Machine-learning estimates, not calculations

formula, space group, case, theory, result
beta-Ga₂O₃, -, Y-K pair (Y_Ga–Kᵢ), surrogate HSE06, "binding energy of the complex (EF = Ev + Eg/2, isolated defects minus complex) 0.1 eV"
alpha-Al₂O₃, "R3̄c, #167", C-Cu pair (C_O–Cuᵢ), ML-predicted HSE06, "binding energy of the complex ((C_O–Cuᵢ)× formed from C_O′ + Cuᵢ•, isolated defects minus complex) 1.69 eV"
HfO2, Pca21, K on Hf's site next to Lu on Hf's site, estimated HSE06, "binding energy of the complex ((K_Hf–Lu_Hf)′′′′ formed from K_Hf′′′ + Lu_Hf′, isolated defects minus complex) -0.4 eV"
quartz (SiO₂), "P3₂21, #154", S-N pair (S_O–Nᵢ), surrogate HSE06, "binding energy of the complex ((S_O–Nᵢ)• formed from S_O× + Nᵢ•, isolated defects minus complex) 1.45 eV"
monoclinic ZrO₂, -, Cu-F pair (Cu_Zr–F_O), ML-predicted HSE06, "binding energy of the complex (neutral defects, isolated defects minus complex) 4.82 eV"
ZrSiO4, I41/amd, Na on Si's site next to interstitial Fe, estimated HSE06, "binding energy of the complex (EF = Ev + Eg/2, isolated defects minus complex) 2.31 eV"
bixbyite In2O3, Ia-3, La on In's site next to Zn on In's site, ML-predicted HSE06, "binding energy of the complex ((La_In–Zn_In)′ formed from La_In× + Zn_In′, isolated defects minus complex) 0.19 eV"
h-BN, P63/mmc, F on N's site next to O on N's site, ML-HSE06, "binding energy of the complex (n-type limit, EF = Ec, isolated defects minus complex) 2.05 eV"